Estimates, from a fitted model

# ML-estimated band gap [eV]; ML-estimated thermal conductivity [W/(m K)]; ML-estimated bulk modulus B [gigapascals]
orthorhombic Ba5Ga1.6S7Te4In2.4 (Imm2) = 2.14 0.63 39.0
Cd0.36Zn0.64B2Se4 = 2.88 3.09 59
Zn2TiH2O5 = 3.95 2.44 78
KY0.15La0.85O2 = 5.19 2.56 69
Cs0.6Rb0.4MnI3 = 3.53 0.462 11.7
RbHgAs = 0.17 1.43 28.7
monoclinic SiH3Br (P21/c) = 6.08 2.30 7.6
Bi4Sr7S13 = 1.43 0.89 49.5